Estimates for ideal, clean interfaces

## P63/mmc Ru(0001)/Fm-3m ScAs(100) interface
ML-predicted r2SCAN+rVV10 results
work of separation W_sep: 2.72 J/m2